Predictions of a model fitted to DFT for materials that may not exist (not simulated directly)

Task: estimate the ML-DFT-HSE06 result for rhombohedral Ag$_2$SnCl$_6$ [#148].
Answer: estimated VBM–CBM gap 3.23 eV

Task: estimate the ML-DFT-r2SCAN result for a neutral Mo vacancy in Ti4MoSe4 [I4/m] (Mo-rich).
Answer: energy of formation 1.18 eV

Q: What does ML-r2SCAN+rVV10 give for U4Pa2H6Se2S4O3 [P4mm]?
A: The estimated VBM–CBM gap is 0.00 eV.

Q: What does ML-DFT-r2SCAN give for hexagonal YbRhTl [#189]?
A: The bulk elastic modulus is 88 GPa.

Task: estimate the ML-DFT-r2SCAN result for the amorphous SiO$_2$/HfO$_2$ interface modified by an oxide layer of 50 at.% Be and 50 at.% Yb on a cation basis (remark: a learned potential made the glass; this method failed a lab check; the HfO2 is largely crystalline).
Answer: change in threshold voltage -0.139 V

Q: What does ML-DFT-r2SCAN give for the amorphous SiO$_2$/HfO$_2$ interface modified by an oxide layer of 75 at.% Sm and 25 at.% Sn on a cation basis (remark: a learned potential made the glass; this method failed a lab check; the HfO2 is largely crystalline)?
A: The change in threshold voltage is -0.395 V.

Task: estimate the ML-DFT-r2SCAN result for amorphous Mg52As41Sc7 oxynitride with 36% N (remark: a learned potential made the glass).
Answer: estimated gap with tail states 2.71 eV

Q: What does ML-r2SCAN+D3 give for amorphous As–Te (36 at.% As and 64 at.% Te) (remark: a learned potential made the glass)?
A: The estimated bandgap without tail states is 0.95 eV.

Q: What does ML-DFT-HSE06 give for monoclinic TlScW$_2$O$_8$ [#15]?
A: The estimated VBM–CBM gap is 4.12 eV.

Task: estimate the ML-HSEsol result for monoclinic barium sulfate (BaSO$_4$) [#14].
Answer: estimated VBM–CBM gap 7.98 eV

Q: What does ML-DFT-r2SCAN give for an amorphous SiO$_2$/HfO$_2$ gate stack with 10.9×10¹⁴ cations/cm² in its 50% La–50% Sn oxide dipole layer (remark: a learned potential made the glass; this method failed a lab check; the HfO2 is largely crystalline)?
A: The change in threshold voltage is -0.366 V.

Task: estimate the ML-r2SCAN+rVV10 result for a (21-31)-oriented rhombohedral Zr$_3$Pd$_3$Pt$_2$Se$_8$ surface [#160].
Answer: surface formation energy 0.78 J/m2

Q: What does ML-r2SCAN+rVV10 give for RbK₂InBr₆ [R3, No. 146]?
A: The electron band mass is 0.84 m0.

Task: estimate the ML-DFT-r2SCAN result for monoclinic Nd$_3$ONSe$_2$ [#12].
Answer: static dielectric constant ε$_0$ 16.5

Task: estimate the ML-r2SCAN+U result for a (010)-oriented orthorhombic Y$_2$MoO$_6$ surface [#29].
Answer: surface formation energy 0.92 J/m2

Q: What does ML-r2SCAN+rVV10 give for orthorhombic BaAg$_2$(011) with a hexagonal Zr$_5$Ge$_3$(10-10) overlayer, fit 2 (remark: this method failed a lab check)?
A: The work of interfacial separation is 1.79 J/m2.